Values estimated by a neural network for materials that may not exist (not first-principles results)

Ba2ZrS4 (I4/mmm, #139), vacancy-mediated barium self-diffusion, ion charge: 2, path: the easiest
functional: ML-HSE06 on a learned potential's paths
E_mig: 0.9 eV